Q: What does ML-r²SCAN give for Ta2Se(10-10) surface [No. 189]?
A: The γ_surf is 0.71 J/m2.

Q: What does ML-HSE give for NbScY2O7 [No. 74]?
A: The static relative permittivity is 49.5.

Q: What does ML-HSE give for TiGeO4(331) surface [No. 216] (from the bulk band edges)?
A: The E_vac − E_VBM is 9.58 eV.

Q: What does ML-r²SCAN give for MoZrSb [No. 189] (remark: without LO-TO splitting)?
A: The maximum zone-center phonon frequency (no LO-TO splitting) is 270 cm-1.

Q: What does ML-r2SCAN and r2SCAN+rVV10 give for U3GdBa6Cs10S20 [No. 11]?
A: The optical permittivity ε_opt is 4.34.

Q: What does ML-r²SCAN give for KIn2AsO4(100) surface [No. 82]?
A: The E_vac − E_VBM is 4.60 eV.

Q: What does ML-r²SCAN give for glassy In0.06Ge0.47As0.15Te0.32 (remark: a learned potential made the glass)?
A: The total dielectric constant (electronic + ionic) is 27.8.

Task: estimate the ML-r2SCAN+rVV10 with HSE06 band edges result for a hydrogen interstitial in HgS [No. 154] (defect formation energy minimized over growth conditions) (remark: further charges may be stable).
Answer: formation energy (EF = Eg/2) 1.02 eV